# Values estimated by a neural network (not first-principles results)

| Compound | Method | Remark | Effective work function [eV] |
|---|---|---|---|
| crystalline NbTaN2/a-ZrO2 | ML-r2SCAN | a learned potential made the glass; this method failed a lab check | 3.89 |
| Re3Rh/a-ZrO2 | ML-r2SCAN | a learned potential made the glass; this method failed a lab check | 4.37 |
| MnPt/a-HfSiO4 | ML-r2SCAN | a learned potential made the glass; this method failed a lab check | 4.87 |
| Cr3Zr on amorphous ZrO2 | ML-r2SCAN | a learned potential made the glass; this method failed a lab check | 3.82 |
| crystalline Mo3AlC4/a-Al2O3 | ML-r2SCAN | a learned potential made the glass; this method failed a lab check | 3.92 |
| HfPd/a-HfO2 | ML-r2SCAN | a learned potential made the glass; this method failed a lab check | 3.59 |
| In3Cu/a-Al2O3 | ML-r2SCAN | a learned potential made the glass; this method failed a lab check | 3.99 |
| NbTi/a-SiO2 | ML-r2SCAN | a learned potential made the glass; this method failed a lab check | 3.89 |
| crystalline CuAg/a-Al2O3, with 2 interfacial O atoms per nm² | ML-r2SCAN | a learned potential made the glass; this method failed a lab check | 5.27 |
| Hf3Cr on amorphous Al2O3 | ML-r2SCAN | a learned potential made the glass; this method failed a lab check | 3.61 |
| WAu/a-Al2O3 | ML-r2SCAN | a learned potential made the glass; this method failed a lab check | 4.60 |
| crystalline W3Mo/a-ZrO2, with 2 interfacial O atoms per nm² | ML-r2SCAN | a learned potential made the glass; this method failed a lab check | 4.04 |
| crystalline PtVN2 on amorphous HfO2 | ML-r2SCAN | a learned potential made the glass; this method failed a lab check | 4.40 |
| Ti3La/a-ZrO2, with 2 interfacial O atoms per nm² | ML-r2SCAN | a learned potential made the glass; this method failed a lab check | 3.52 |
| largely disordered AlPt/a-SiO2 | ML-r2SCAN | a learned potential made the glass; this method failed a lab check | 4.13 |
| V3Si/a-Al2O3 | ML-r2SCAN | a learned potential made the glass; this method failed a lab check | 3.97 |
| crystalline NbRe/a-ZrO2, with 7 interfacial O atoms per nm² | ML-r2SCAN | a learned potential made the glass; this method failed a lab check | 4.15 |
| PtMg3/a-Al2O3 | ML-r2SCAN | a learned potential made the glass; this method failed a lab check | 3.39 |
| Au3Ni on amorphous Al2O3 | ML-r2SCAN | a learned potential made the glass; this method failed a lab check | 4.88 |
| AgTa/a-ZrO2, with 7 interfacial O atoms per nm² | ML-r2SCAN | a learned potential made the glass; this method failed a lab check | 4.40 |
| AlAg/a-SiO2 | ML-r2SCAN | a learned potential made the glass; this method failed a lab check | 3.98 |
| largely disordered PtSr on amorphous Al2O3 | ML-r2SCAN | a learned potential made the glass; this method failed a lab check | 3.28 |
| NbSi/a-SiO2 | ML-r2SCAN | a learned potential made the glass; this method failed a lab check | 4.23 |
| PtSi on amorphous Al2O3 with 4.5 O/nm² between them | ML-r2SCAN | a learned potential made the glass; this method failed a lab check | 4.81 |